Approximate values from a learned model for materials that may not exist:

Fr₂NaRuF₆ (Pmm2, no. 25) was studied in ML-r2SCAN + SOC, where its valence-band spin splitting equals 0.84 meV.
FrK$_{2}$TlCl$_{4}$ (P2/m) was studied in ML-r2SCAN + SOC, where its valence-band spin splitting equals 0.00 meV.
Within ML-r2SCAN + SOC, Mg$_{2}$HgS$_{3}$ (Pnma) is found to have a valence-band spin splitting of 0.00 meV.
Within ML-r2SCAN + SOC, SrMg$_{2}$V$_{18}$Se$_{19}$ (Pnma) is found to have a valence-band spin splitting of 0.00 meV.
C13H10Br2O8 (P-1) was studied in ML-r2SCAN + SOC, where its valence-band spin splitting equals 0.00 meV.
C4H10MgSn (Ima2) was studied in ML-r2SCAN + SOC, where its valence-band spin splitting equals 2.32 meV.
BaZn$_{2}$V$_{2}$O$_{8}$ (R$\bar{3}$) was studied in ML-r2SCAN + SOC, where its valence-band spin splitting equals 0.00 meV.
Within ML-r2SCAN + SOC, NH$_{4}$TlBr$_{3}$ (P1) is found to have a valence-band spin splitting of 10.33 meV.
Rb2(H6SeO6)(MoO4) (P21/c) was studied in ML-r2SCAN + SOC, where its valence-band spin splitting equals 0.00 meV.
Within ML-r2SCAN + SOC, CsMgN (C2/m) is found to have a valence-band spin splitting of 0.00 meV.
BeBi$_{2}$O$_{4}$ (R$\bar{3}$m) was studied in ML-r2SCAN + SOC, where its valence-band spin splitting equals 0.00 meV.
CuCd$_{2}$PSe$_{4}$ (I$\bar{4}$2m) was studied in ML-r2SCAN + SOC, where its valence-band spin splitting equals 3.36 meV.
C12H34Cl2Ti4O2P2Pd (P-1) was studied in ML-r2SCAN + SOC, where its valence-band spin splitting equals 0.00 meV.
Within ML-r2SCAN + SOC, La2InSbO7 (Imma) is found to have a valence-band spin splitting of 0.00 meV.
Within ML-r2SCAN + SOC, CsHg2MgF5 (Immm) is found to have a valence-band spin splitting of 0.00 meV.
Within ML-r2SCAN + SOC, CsKGeSeS$_{2}$ (C2/m) is found to have a valence-band spin splitting of 0.00 meV.
BaLaMgRuO$_{6}$ (Pc) was studied in ML-r2SCAN + SOC, where its valence-band spin splitting equals 0.05 meV.
C$_{22}$H$_{16}$Br$_{2}$O$_{8}$ (P$\bar{1}$) was studied in ML-r2SCAN + SOC, where its valence-band spin splitting equals 0.00 meV.
Fr$_{6}$H$_{2}$Br$_{3}$Cl (C2/m) was studied in ML-r2SCAN + SOC, where its valence-band spin splitting equals 0.00 meV.
BaSr$_{5}$CaB$_{4}$S$_{13}$ (P1) was studied in ML-r2SCAN + SOC, where its valence-band spin splitting equals 0.02 meV.
Within ML-r2SCAN + SOC, Ag$_{2}$TlScCl$_{6}$ (R$\bar{3}$) is found to have a valence-band spin splitting of 0.00 meV.
Within ML-r2SCAN + SOC, Cs$_{4}$IrS$_{2}$ (P2/m) is found to have a valence-band spin splitting of 0.00 meV.
SrCa$_{2}$Cl$_{6}$ (P2/m) was studied in ML-r2SCAN + SOC, where its valence-band spin splitting equals 0.00 meV.
Within ML-r2SCAN + SOC, Fr2Co2S3 (C2/m) is found to have a valence-band spin splitting of 0.00 meV.